## amorphous Ge14S71Te15
ML-r2SCAN+D3 results
remark: a learned potential made the glass
formation energy E_f: 0.0 eV/atom

## triclinic Cu6Zn2Pd (P-1), (01-1) surface
ML-r2SCAN results
WF: 4.8 eV